Surrogate-model predictions

At the ML-r2SCAN+rVV10 level, Fm-3m ScSb(100) on Fm-3m ThGe(100) shows an ideal work of separation (W_sep) of 1.76 J m⁻².
According to ML-r2SCAN+rVV10, a Cu2CdGeTe4 (001)/cubic CuI (110) junction has an ideal work of separation (W_sep) of 0.26 J m⁻².
At the ML-r2SCAN+rVV10 level, a Pt5Se4 (001)/cubic CdS (110) junction (remark: this method failed a lab check: work of separation) shows an ideal work of separation (W_sep) of 0.58 J m⁻².
At the ML-r2SCAN+rVV10 level, a CaWO4 (001)/GeSb2Te4 (0001) junction shows an ideal work of separation (W_sep) of 0.26 J m⁻².